Output of a DFT surrogate for possibly hypothetical materials.

TaS2 contact to monolayer h-BN
functional: ML-r2SCAN+rVV10
rigid work of separation: 0.28 J/m²

Ru3Ga2 (Cmcm), (111) surface
functional: ML-RPBE
N adsorption energy (RPBE): -0.28 eV

KTlReBr6 (P-31c)
functional: ML-r2SCAN+rVV10
electron effective mass: 7.3 m_0

V(110)/SiO2(001) [P41212] stack
functional: ML-r2SCAN+rVV10 with HSE06 band edges
remark: this method failed a lab check
n-SBH: 2.86 eV

CuSe2(010)/La2Zr2O7(110) stack
functional: ML-r2SCAN+rVV10 with HSE06 band edges
remark: this method failed a lab check
n-SBH: 3.53 eV

Na2BiAsTe4 (P2/m), neutral Te vacancy, Te-rich
functional: ML-r2SCAN+rVV10
E_form: 1.69 eV

monoclinic Pd2Te2Se (010) (P21/m)
functional: ML-PBEsol
surface formation energy: 0.36 J/m²

triclinic Zn2Al2O5 (P-1)
functional: ML-r2SCAN
hole effective mass m_h*: 2.92 m_0

tetragonal ScTi2GaC (P4/mmm), scandium diffusing interstitially, path: the easiest
functional: ML-r2SCAN on a learned potential's paths
migration barrier: 0.68 eV

TaSe3(10-1)/KYS2(0001) stack, coincidence cell 4
functional: ML-r2SCAN+rVV10 with HSE06 band edges
remark: this method failed a lab check
n-SBH: 2.97 eV

amorphous indium tin gallium oxide (In0.59Sn0.31Ga0.1O1.655)
functional: ML-r2SCAN+rVV10
remark: a learned potential made the glass
Young's modulus of elasticity: 115 GPa

AgSbO3/CaxPb1−xHfO3 (x = 0.5) heterojunction grown on K0.5Ag0.5SbO3(001)
functional: an ML model of a dielectric-dependent hybrid + SOC
remark: this method failed a lab check
conduction band lineup (Ca0.5Pb0.5HfO3 measured from AgSbO3): 3.69 eV

orthorhombic CaSc2O4 (Imma), neutral oxygen monovacancy (VO), under oxygen-rich conditions
functional: ML-r2SCAN
E_form: 6.94 eV

monoclinic TlTa5Au4 (C2/m)
functional: ML-r2SCAN
shear modulus: 38.3 GPa

triclinic Si2H8ClN5O (P-1)
functional: ML-r2SCAN+rVV10
shear modulus: 10.3 GPa

a-As–Sb–Se (37 at.% As, 11 at.% Sb and 52 at.% Se)
functional: an ML model of a learned potential
density: 4.50 g/cm3

tetragonal SnMgP2 (I-42d), yttrium substitutional on magnesium (YMg)
functional: ML-DD-RSH-CAM
remark: further charges may be stable
charge-state transition level (+/0) referenced to the VBM: 2.21 eV

triclinic C15H13Cl2MnN3 (P-1)
functional: ML-r2SCAN+rVV10
estimated E_gap: 1.76 eV

amorphous Sb82Al18 oxide
functional: an ML model of a learned potential
density: 4.24 g/cm3

Co on amorphous HfO2 with 4.5 O/nm² between them
functional: ML-r2SCAN
remark: a learned potential made the glass; this method failed a lab check
Φ_m,eff: 4.98 eV

triclinic Al3Ga3Ge2P10 (P-1), phosphorus-on-gallium antisite (PGa)
functional: ML-r2SCAN with HSE06 band edges
remark: further charges may be stable
charge-state transition level (+/0) referenced to the VBM: 1.01 eV

monoclinic In3AsN2 (Cc)
functional: ML-r2SCAN+rVV10
average lattice thermal conductivity κ_L at room temperature without isotope scattering (Boltzmann transport equation, r2SCAN): 25.1 W/(m K)

tetragonal Ce2Zr3Ta5V10Ge10 (P4mm)
functional: ML-r2SCAN
estimated E_gap: 0.00 eV

InGaS2 (I4/mcm)
functional: ML-r2SCAN+rVV10
plasma frequency: 0.67 eV